Estimates, from a fitted model

# ML-estimated energy gap [eV]; ML-estimated atomic volume [Å³]; ML-estimated indentation hardness [gigapascals]
La2PCoS6 = 1.59, 22, 3.4
Mn0.51Zn0.49GeN2 = 2.63, 11.9, 12
R-3 LiSb(HSe3)2 = 1.64, 22, 1.2
NaPrS2O8 = 7.05, 12.8, 3.0
CsNb0.99I0.01Se2O7 = 4.03, 17.0, 3.0
Al2Te0.02Se2.98 = 3.12, 25, 3.5
Cs2SrCl4 = 7.54, 37, 0.34
KSeF5 = 5.87, 16.5, 0.9
K0.1Rb1.9ZrCl6 = 4.50, 29, 0.9
AgCu3ZrS4 (No. 215) = 1.99, 19.2, 2.7
Zn6S5Br2 = 2.90, 22, 1.8
Cd2Ga0.98Al0.02AgS4 = 2.26, 23, 1.9
Tl0.97Cu0.03GaTe2 = 0.93, 30, 1.1
Al6Se7 = 2.45, 24, 2.4
PPbSe2.3S0.7 = 1.94, 25, 1.1
CaZr(BO3)2 = 5.99, 11.2, 7.2
K0.94Tl0.06Ag3Se2 = 1.00, 24, 0.56
La2ZrSe5 = 1.08, 25, 2.8
Na4Mg0.14Ca0.86Ge2Se6 = 2.49, 25, 2.0
K2MgMo2O8 = 4.27, 17.1, 2.8
Ca0.72Sr0.28MnO3 = 1.46, 10.6, 10
Al0.14Ga0.86S9Tm4Sb (No. 41) = 2.19, 22, 3.6
Mg0.2Cd0.8O = 2.68, 12.3, 4.9
La3GaCuS6.35Se0.65 = 2.42, 23, 4.3
SrAgPO4 = 4.23, 13.7, 3.6
Al2Na2Bi2S3Cl8 = 2.49, 26, 1.1
Yb1.4Rh0.6O3 (No. 60) = 2.79, 12.3, 10
Cs2In0.2Bi0.8AgBr6 (No. 225) = 2.19, 36, 0.75
Si0.2Ge0.8O2 = 5.52, 12.7, 9
BaMg9Zn3Te13 = 2.79, 32, 1.3
Li0.25Cs0.75I = 5.65, 44, 0.26
LiTlP2S6 = 2.60, 23, 1.2